Task: estimate the ML-DFT-r2SCAN result for Ga₄Ru₅Ta₂ (space group Pbam).
Answer: interband imaginary permittivity ε″ at 1 eV 17.9

Q: What does ML-DFT-r2SCAN give for ZnSc₂ZrC (space group P4/mmm)?
A: The interband imaginary permittivity ε″ at 3 eV is 14.0.

Q: What does ML-DFT-r2SCAN give for Mo₃₂Al₇Nb₃₅TiTa₅ (space group P4/mmm)?
A: The D_calc is 9.3 g cm⁻³.

Q: What does ML-DFT-r2SCAN give for ordered Mg₀.₅Cd₀.₅SiAs₂ (space group I4̄)?
A: The birefringence is 0.039.

Task: estimate the ML-r2SCANh result for VRu₄Zn₃Ag₈F₂₈ (space group P1̄).
Answer: largest local moment 1.15 μB

Task: estimate the ML-DFT-r2SCAN result for Y2Pt4GaGe3 (space group P-4m2).
Answer: ρλ along the most favorable axis 10.5 ×10⁻¹⁶ Ω m²

Task: estimate the ML-DFT-r2SCAN result for Zr3PdSi3 (space group P21/m).
Answer: C12 109 GPa

Task: estimate the ML-DFT-r2SCAN result for Au₂PdY (space group Cmcm).
Answer: absorption cross section per unit volume of a small sphere in water from 700 to 1350 nm 6.11 μm²/μm³

Q: What does ML-r2SCAN+rVV10 give for Pt(001) on Bi2O3(−101) (bismite structure) (remark: this method failed a lab check)?
A: The Young contact angle θ_Y is 119 deg.

Q: What does ML-DFT-r2SCAN give for Ag3BiMg2O6 (space group C2/m)?
A: The zero-point energy correction is 58.3 meV per atom.

Task: estimate the ML-DFT-r2SCAN result for Co₃Ni₃Te₈ (space group R3̄m).
Answer: ρλ 23.7 ×10⁻¹⁶ Ω m²

Task: estimate the ML-DFT-r2SCAN result for Ti₁₂Co₅LiO₃₀ (space group Cm).
Answer: lowest energy among non-FM spin configurations, referenced to FM -5 meV per magnetic atom